A fitted model's guesses for known or invented materials

[ML-r²SCAN+rVV10] body-centered tetragonal In(110) on a fcc Rh(100) substrate (remark: this method failed a lab check): interfacial work of separation = 3.65 J/m2
[ML-r²SCAN+rVV10] Fm-3m Pt(110) on Pnma GeSe(001) (remark: this method failed a lab check): interfacial work of separation = 2.61 J/m2
[ML-r²SCAN+rVV10] R3m BaTiO3(11-20) on Ia-3 Dy2O3(110) (remark: this method failed a lab check): interfacial work of separation = 1.53 J/m2
[ML-r²SCAN+rVV10] PbFCl-type CaHBr(001) on an orthorhombic FeP₂(101) substrate (remark: this method failed a lab check): interfacial work of separation = 0.35 J/m2
[ML-r²SCAN+rVV10] cubic CoSi₂(110) on a rhombohedral Fe₂O₃(0001) substrate (remark: this method failed a lab check): interfacial work of separation = 1.89 J/m2
[ML-r²SCAN+rVV10] cubic YB₆(110) on a tetragonal Nb₂₁S₈(100) substrate (remark: this method failed a lab check): interfacial work of separation = 3.52 J/m2
[ML-r²SCAN+rVV10] hexagonal Ta₂GaC(0001) on a rhombohedral CsGeI₃(112̄0) substrate (remark: this method failed a lab check): interfacial work of separation = 1.73 J/m2
[ML-r²SCAN+rVV10] cubic NaCl(110) on an orthorhombic Bi₂S₃(100) substrate (remark: this method failed a lab check): interfacial work of separation = 0.29 J/m2